Neural-network predictions for known or invented materials (not calculations).

C6H4S4 (P21/c), (11-1) surface | ML-r²SCAN+rVV10 | valence band maximum below the vacuum level 5.3 eV
magnesium copper oxide (MgCuO₂) (R3̄m), (011̄2) surface | ML-r²SCAN | valence band maximum below the vacuum level 5.0 eV
F₇OP (111) surface (Amm2) | ML-r²SCAN | valence band maximum below the vacuum level 9.8 eV
calcium copper sulfide (CaCu₂S₂) (Pnma), (001) surface | ML-r²SCAN+rVV10 | valence band maximum below the vacuum level 4.1 eV
FeGa₂Al intermetallic (P4₂nm), (001) surface | ML-r²SCAN | valence band maximum below the vacuum level 4.3 eV
sodium titanium oxide (Na₂Ti₃O₇) (P2₁/m), (001) surface | ML-r²SCAN | valence band maximum below the vacuum level 5.9 eV
BaO₁₆Se₃Sr₃Te (010) surface (Cmm2) | ML-r²SCAN+U+rVV10 | valence band maximum below the vacuum level 7.1 eV
rubidium niobium oxide (RbNbO₃) (P6̄2m), (101̄0) surface | ML-r²SCAN+rVV10 | valence band maximum below the vacuum level 5.3 eV